ML estimates for known or invented materials.

According to ML-DFT-r2SCAN, Sc4C3 in R-3m has an estimated energy gap of 0.17 eV.
According to ML-DFT-r2SCAN, B1 Li1 S2 in I-42d has a formation energy of -0.89 eV per atom.
According to ML-DFT-r2SCAN, the (01-18) surface of HfTi3Nb2Mo2 in R3m has a surface energy of 2.21 J m-2.
At the ML-r²SCAN with hybrid band edges level, amorphous Si0.8Ti0.2O2 on 4H-SiC (remark: a learned potential made the glass; this method failed a lab check) shows a conduction band offset (barrier for electrons) of 1.52 eV.
According to ML-r²SCAN+rVV10, Ge–As glass (74 at.% Ge and 26 at.% As) (remark: a learned potential made the glass) has an E-modulus of 63 GPa.
According to ML-DFT-r2SCAN, a MoAl5/β-Ga2O3 (100) Schottky junction has an energy per unit interface area of -3.10 J m-2.
According to ML-DFT-r2SCAN, Co3 Fe5 Pa2 W5 in Pm has an intraband plasma frequency of 1.82 eV.
According to ML-r²SCAN+rVV10, a (02-21)-oriented As1 Hg1 surface in R3 (from the bulk band edges) has a VBM depth below vacuum of 4.90 eV.
At the ML-DFT-r2SCAN level, K1 Se3 W3 in P63/m shows an incompressibility of 38.4 GPa.
At the ML-r²SCAN+rVV10 level, Y-B-O-N glass (cation ratio Y:B = 66:34, N/(N+O) = 0.44) (remark: a learned potential made the glass) shows a formation energy per atom (E_form) of -2.61 eV per atom.
At the ML-DFT-HSE06 level, YSiTiOx glass (Y:Si:Ti = 47:29:24) (remark: a learned potential made the glass) shows an estimated Eg including tail states of 4.66 eV.
At the ML-r²SCAN on a learned potential's paths level, vacancy-mediated boron self-diffusion in B7 Ta2 Ti5 in Cmcm (path: the easiest) shows a migration energy ΔEm of 1.95 eV.
At the ML model of a dielectric-dependent hybrid+SOC level, the β-Al0.5In0.5GaO3–β-Al1.25In0.5Ga0.25O3 heterointerface, strained to β-Al0.25Ga1.75O3 (−201) (remark: this method failed a lab check) shows a conduction band offset ΔEc (positive if lower in the first layer) of 0.53 eV.
According to ML-DFT-r2SCAN, Ga3 Si1 Y4 in Pmm2 has an estimated energy gap of 0.00 eV.
At the ML-r²SCAN+rVV10 level, Cu1 Sb1 Se3 Sn1 in P21/m shows an electron band mass of 0.28 mₑ.
According to ML-DFT-r2SCAN, ordered LaY2Si1.5Sn4.5N11 in P1 has a static dielectric constant of 21.3.
According to ML-DFT-HSE06, C1 Fe2 P1 Y1 in Cmcm has an estimated energy gap of 0.00 eV.
According to ML-DFT-r2SCAN, N1 O1 Sb2 Ti4 in P-3m1 has an intraband plasma frequency of 4.08 eV.
According to ML-DFT-r2SCAN, Co3 Rh12 Y1 Zr20 in C2 has an incompressibility of 141 GPa.
According to an ML model of a learned potential, AlTaSiTiOx glass (Al:Ta:Si:Ti = 62:16:16:6) has a mass density (ρ) of 3.77 g/cc.
According to ML-DFT-r2SCAN, Ir1 Nb1 Zn4 in I422 has a bulk resistivity at room temperature of 35.5 μΩ-cm.
According to ML-DFT-r2SCAN, CoCu4 in I4/mmm has a formation energy of 0.07 eV per atom.
At the ML-DD-r²SCANH with spin-orbit coupling level, Ag2 Ge1 Na2 Se4 in Fddd shows an estimated energy gap of 2.04 eV.
At the ML-DFT-r2SCAN level, a dilute Ti solute in Cr in Im-3m shows an impurity solution energy relative to its pure element of 0.39 eV.
At the ML model of the study of a defect (r²SCAN+rVV10, against HSE06's band edges, with one trapped carrier's self-interaction removed) level, arsenic on the tellurium site in ordered Mg0.5Cd0.5Te in P-4m2 (remark: further charges may be stable) shows a defect formation energy E_f (EF at midgap, most favorable chemical potentials) of 0.66 eV.
According to ML-DFT-r2SCAN, crystalline GaC/a-Al2O3 (remark: a learned potential made the glass; this method failed a lab check) has a metal gate effective work function of 3.94 eV.
At the ML-DFT-r2SCAN level, Nb4CoNi in I422 shows a formation energy of -0.11 eV per atom.
According to ML-DFT-r2SCAN, BiMo/a-SiO2 (remark: a learned potential made the glass; this method failed a lab check) has a metal gate effective work function of 4.04 eV.
At the ML-r²SCAN+rVV10 level, C39H31ClO4S in P1 shows an electron band mass of 11.0 mₑ.
At the ML-HSE06+SOC level, the InGaAs (25% In)–InAlP (50% In) heterointerface, strained to InAs0.625Sb0.375 (001) (remark: this method failed a lab check) shows a conduction band offset ΔEc (positive if lower in the first layer) of 0.66 eV.
At the ML-DFT-r2SCAN level, O2 Sn3 in R-3c shows an incompressibility of 39.4 GPa.
At the ML-DFT-r2SCAN level, Cd1 Hf2 Ru1 Si6 in C2/m shows an estimated energy gap of 0.00 eV.